amorphous Zr43Ca28Hf19Sr10 oxide / ML-r2SCAN with HSE06's shift (remark: a learned potential made the glass; this method failed a lab check) / predicted Tauc bandgap E_g 5.33 eV
orthorhombic CsInSb4 (Fdd2), (111) surface / ML-r2SCAN+rVV10 / E_surf 0.38 J m-2
AgAlTe2 (Pna21), Co on Al's site / an ML model of the study of a defect (r2SCAN+rVV10, against HSE06's band edges) (remark: further charges may be stable) / defect formation energy at mid-gap under the most favorable growth conditions 0.38 eV
LiLa4AuO8 (Cmmm) / ML-DFT-r2SCAN / average electron effective mass 1.18 m₀
VTa/amorphous silica interface / ML-DFT-r2SCAN (remark: a learned potential made the glass) / unrelaxed work of separation 2.57 J m-2
rhombohedral Li3LaAs2 (R-3m), magnesium substituting for lanthanum (MgLa), at the chemical potential limit most favorable to the defect / ML-r2SCAN+rVV10 with HSE06 band edges (remark: further charges may be stable) / E_form (E_F at midgap) 1.17 eV
Ni(001) on MoC(10−10) (tungsten carbide structure) / ML-r2SCAN+rVV10 (remark: this method failed a lab check) / interfacial work of separation 5.16 J m-2
tetragonal Ba9Sr3Al14O32 (I-42m), migration of the barium vacancy, path: the easiest / ML-r2SCAN on a learned potential's paths / E_mig 1.89 eV
CaCu3MnRu3O12 (R-3), (10-11) surface / ML-RPBE / RPBE adsorption energy of H -1.06 eV
orthorhombic Zr2N (Pbcn) / ML-DFT (LDA) / G 100 GPa
BeSb2 (R-3m), (01-111) surface / an ML model of the study of adsorption in HSE06+D4 (starting from r2SCAN's structures) / HSE06+D4 adsorption energy of oxygen -0.58 eV
platinum diarsenide (100) (Pa-3) on gallium oxide (100) (C2/m), coincidence cell 2 / ML-r2SCAN+rVV10 with HSE06 band edges / valence-band offset (PtAs2 minus Ga2O3) 2.53 eV